{"compound": "As4Te4(110)", "space_group": "C2/c", "method": "ML-r2SCAN+rVV10", "IP [eV]": 4.9}
{"compound": "Ba3Y2O6(101)", "space_group": "I4/mmm", "method": "ML-r²SCAN", "IP [eV]": 4.2}